At the ML-r2SCAN with hybrid band edges level, amorphous Mg0.7La0.3O1.15 on Si (remark: a learned potential made the glass; this method failed a lab check) shows a conduction-band offset ΔE_c (insulator relative to the semiconductor) of 1.70 eV. According to ML-r2SCAN with hybrid band edges, single-layer WS2 with an amorphous Al0.9Ta0.1O1.16N0.29 overlayer (remark: a learned potential made the glass; this method failed a lab check) has a conduction-band offset ΔE_c (insulator relative to the semiconductor) of 1.62 eV. At the ML-r2SCAN with hybrid band edges level, InSb with an amorphous Y0.9Zr0.1O1.55 overlayer (remark: a learned potential made the glass; this method failed a lab check) shows a conduction-band offset ΔE_c (insulator relative to the semiconductor) of 3.03 eV. According to ML-r2SCAN with hybrid band edges, GaN with an amorphous Si0.6Hf0.4O1.71N0.19 overlayer (remark: a learned potential made the glass; this method failed a lab check) has a conduction-band offset ΔE_c (insulator relative to the semiconductor) of 2.93 eV. According to ML-r2SCAN with hybrid band edges, single-layer MoS2 with an amorphous Ga2Hf2O7 overlayer (remark: a learned potential made the glass; this method failed a lab check) has a conduction-band offset ΔE_c (insulator relative to the semiconductor) of 1.48 eV. At the ML-r2SCAN with hybrid band edges level, amorphous Ge0.7Sn0.3O2 on GaN (remark: a learned potential made the glass; this method failed a lab check) shows a conduction-band offset ΔE_c (insulator relative to the semiconductor) of -0.15 eV. At the ML-r2SCAN with hybrid band edges level, SiGe3 with an amorphous Hf0.6N0.4O2.2 overlayer (remark: a learned potential made the glass; this method failed a lab check) shows a conduction-band offset ΔE_c (insulator relative to the semiconductor) of 1.72 eV. According to ML-r2SCAN with hybrid band edges, amorphous Si0.8B0.2O1.9 on 3C-SiC (remark: a learned potential made the glass; this method failed a lab check) has a conduction-band offset ΔE_c (insulator relative to the semiconductor) of 3.91 eV. At the ML-r2SCAN with hybrid band edges level, single-layer WSe2 with an amorphous Nb0.9Nd0.1S1.75N0.44 overlayer (remark: a learned potential made the glass; this method failed a lab check; 4f levels left out) shows a conduction-band offset ΔE_c (insulator relative to the semiconductor) of -0.03 eV. According to ML-r2SCAN with hybrid band edges, InGaAs2 with an amorphous SrSnO3 overlayer (remark: a learned potential made the glass; this method failed a lab check) has a conduction-band offset ΔE_c (insulator relative to the semiconductor) of 0.87 eV. According to ML-r2SCAN with hybrid band edges, GaN with an amorphous Sr0.6Si0.4O2.1 overlayer (remark: a learned potential made the glass; this method failed a lab check) has a conduction-band offset ΔE_c (insulator relative to the semiconductor) of 2.56 eV. At the ML-r2SCAN with hybrid band edges level, amorphous Ho0.7Ga0.3O1.5 on GaSb (remark: a learned potential made the glass; this method failed a lab check; 4f levels left out) shows a conduction-band offset ΔE_c (insulator relative to the semiconductor) of 1.69 eV. At the ML-r2SCAN with hybrid band edges level, single-layer WS2 with an amorphous Tm2O3 overlayer (remark: a learned potential made the glass; this method failed a lab check; 4f levels left out) shows a conduction-band offset ΔE_c (insulator relative to the semiconductor) of 2.90 eV. According to ML-r2SCAN with hybrid band edges, GaN with an amorphous Ti0.8Ta0.2O1.8N0.2 overlayer (remark: a learned potential made the glass; this method failed a lab check) has a conduction-band offset ΔE_c (insulator relative to the semiconductor) of 0.53 eV. At the ML-r2SCAN with hybrid band edges level, Ga2AsSb with an amorphous Ba2Sc2O5 overlayer (remark: a learned potential made the glass; this method failed a lab check) shows a conduction-band offset ΔE_c (insulator relative to the semiconductor) of 2.16 eV. At the ML-r2SCAN with hybrid band edges level, Ge7Sn with an amorphous Hf0.7Ti0.3O2 overlayer (remark: a learned potential made the glass; this method failed a lab check) shows a conduction-band offset ΔE_c (insulator relative to the semiconductor) of 2.35 eV. According to ML-r2SCAN with hybrid band edges, GaN with an amorphous BeGeO3 overlayer (remark: a learned potential made the glass; this method failed a lab check) has a conduction-band offset ΔE_c (insulator relative to the semiconductor) of 1.71 eV. At the ML-r2SCAN with hybrid band edges level, 4H-SiC with an amorphous Ba2V2O7 overlayer (remark: a learned potential made the glass; this method failed a lab check) shows a conduction-band offset ΔE_c (insulator relative to the semiconductor) of 0.21 eV. At the ML-r2SCAN with hybrid band edges level, InAs with an amorphous Ti0.8Ga0.2O1.9 overlayer (remark: a learned potential made the glass; this method failed a lab check) shows a conduction-band offset ΔE_c (insulator relative to the semiconductor) of 2.09 eV. According to ML-r2SCAN with hybrid band edges, GaN with an amorphous Hf0.7Lu0.3O1.85 overlayer (remark: a learned potential made the glass; this method failed a lab check) has a conduction-band offset ΔE_c (insulator relative to the semiconductor) of 1.81 eV. According to ML-r2SCAN with hybrid band edges, 4H-SiC with an amorphous Ho0.7Er0.3O1.5 overlayer (remark: a learned potential made the glass; this method failed a lab check; 4f levels left out) has a conduction-band offset ΔE_c (insulator relative to the semiconductor) of -0.18 eV. At the ML-r2SCAN with hybrid band edges level, 4H-SiC with an amorphous Hf0.9B0.1O0.43N1.01 overlayer (remark: a learned potential made the glass; this method failed a lab check) shows a conduction-band offset ΔE_c (insulator relative to the semiconductor) of -0.22 eV. According to ML-r2SCAN with hybrid band edges, amorphous Ba0.8Ti0.2O1.2 on 4H-SiC (remark: a learned potential made the glass; this method failed a lab check) has a conduction-band offset ΔE_c (insulator relative to the semiconductor) of -0.12 eV. According to ML-r2SCAN with hybrid band edges, single-layer MoS2 with an amorphous Hf0.9Si0.1O2 overlayer (remark: a learned potential made the glass; this method failed a lab check) has a conduction-band offset ΔE_c (insulator relative to the semiconductor) of 2.35 eV. According to ML-r2SCAN with hybrid band edges, GaN with an amorphous Lu0.7Zr0.3O1.2N0.3 overlayer (remark: a learned potential made the glass; this method failed a lab check) has a conduction-band offset ΔE_c (insulator relative to the semiconductor) of 1.16 eV. According to ML-r2SCAN with hybrid band edges, InAlAs2 with an amorphous Si0.6Al0.4O1.8 overlayer (remark: a learned potential made the glass; this method failed a lab check) has a conduction-band offset ΔE_c (insulator relative to the semiconductor) of 3.05 eV. According to ML-r2SCAN with hybrid band edges, 4H-SiC with an amorphous Ge0.6Ca0.4O1.6 overlayer (remark: a learned potential made the glass; this method failed a lab check) has a conduction-band offset ΔE_c (insulator relative to the semiconductor) of 0.04 eV. According to ML-r2SCAN with hybrid band edges, Si with an amorphous La0.8Hf0.2O1.6 overlayer (remark: a learned potential made the glass; this method failed a lab check) has a conduction-band offset ΔE_c (insulator relative to the semiconductor) of 1.84 eV. According to ML-r2SCAN with hybrid band edges, InGaSb2 with an amorphous Sc0.9Ta0.1O1.6 overlayer (remark: a learned potential made the glass; this method failed a lab check) has a conduction-band offset ΔE_c (insulator relative to the semiconductor) of 2.83 eV. According to ML-r2SCAN with hybrid band edges, GaN with an amorphous Si0.8Sr0.2O1.8 overlayer (remark: a learned potential made the glass; this method failed a lab check) has a conduction-band offset ΔE_c (insulator relative to the semiconductor) of 3.38 eV. According to ML-r2SCAN with hybrid band edges, 4H-SiC with an amorphous Ti0.6Ca0.4O1.16N0.29 overlayer (remark: a learned potential made the glass; this method failed a lab check) has a conduction-band offset ΔE_c (insulator relative to the semiconductor) of -0.43 eV. At the ML-r2SCAN with hybrid band edges level, single-layer WSe2 with an amorphous Ga0.6Y0.4O1.5 overlayer (remark: a learned potential made the glass; this method failed a lab check) shows a conduction-band offset ΔE_c (insulator relative to the semiconductor) of 0.84 eV.